Estimated by a model fitted to DFT

## 4H-SiC, Au on the C sublattice and the Ti-on-Si substitution on neighbouring sites
surrogate HSE06 results
binding energy at E_F = the valence band's top: 0.9 eV

## monoclinic HfO2, interstitial C next to interstitial Co
ML-predicted HSE06 results
binding energy (attraction positive) for C_i(-3) + Co_i(-1) → C_i–Co_i(-4): 0.53 eV